The numbers that follow are not calculations or measurements: all are machine-learned estimates of what the specified method would give. Some random noise has been added.

In the case of Rh(001) deposited over O impurities at 1.0e15 cm⁻² on HfO₂(101) (tetragonal zirconia type) (remark: not checked against measurements), the relaxed work of separation from estimated DFT-r2SCAN is 0.6 J/m2.
The predicted work of separation for an overlayer of Al(111) on CrB-structured VB(101) with 0.15 ML of Al at the buried interface (remark: not checked against measurements), using estimated DFT-r2SCAN, is 2.7 J/m2.
Q: What is the estimated DFT-r2SCAN relaxed adhesion energy (work per area to split the interface, minimized over which surface keeps the impurity) for HfO₂(111) (baddeleyite type) covered first with 8.2 F atoms per square nanometre and then with Cr(110) (remark: not checked against measurements)? A: about 1.3 J/m2.
With the estimated DFT-r2SCAN functional, the relaxed work of separation (impurity left on the energetically preferred surface) for a film of W(110) on anti-CdI2-structured Nb₂C(0001) with O at a dose of 8.3e14 cm^-2 at the interface (remark: not checked against measurements) works out to 1.59 J/m2.
Density functional theory with estimated r²SCAN+rVV10 puts the separation energy per unit area (after relaxation, impurity kept on the side that minimizes the energy) for Ag(001)/rock salt-structured TiN(001) with 1.1e15 atoms/cm² of H between film and substrate (remark: this method has passed no lab check, and failed one on pairs that react) at about 1.4 J/m2.
When Ru(0001) deposited over H at an areal density of 9.9 nm^-2 on rhombohedral perovskite-structured LaAlO₃(10-14) (remark: this method failed a lab check: a work of adhesion's change between two substrates) is treated with estimated r²SCAN+rVV10, the work of adhesion (energy per area to part the interface into relaxed surfaces, leaving the impurity where the energy is lower) is about 1.0 J/m2.
The relaxed separation work (lower of the values for leaving the impurity on the film or on the substrate) that estimated r²SCAN+rVV10 assigns to a layer of Cu(111) on a substrate of rock salt-structured LiF(110) with P at 9.9 atoms per nm² sandwiched between them (remark: this method failed a lab check: a work of adhesion's change between two substrates) is 0.52 J/m2.
We report the estimated r²SCAN+rVV10 relaxed film-substrate work of separation for W(110) on orthorhombic perovskite-structured LaScO₃(100) with 7.7 Cl atoms per square nanometre trapped beneath the film (remark: this method failed a lab check: a work of adhesion's change between two substrates) as 0.5 J/m2.
For a system consisting of the Au(001)/ζ-Fe2N-structured W₂C(101) junction incorporating a sheet density of 1.1e15 Al atoms per cm² (remark: this method has passed no lab check, and failed one on pairs that react), the estimated r²SCAN+rVV10 relaxed adhesion energy (work per area to split the interface, minimized over which surface keeps the impurity) is 3.41 J/m2.
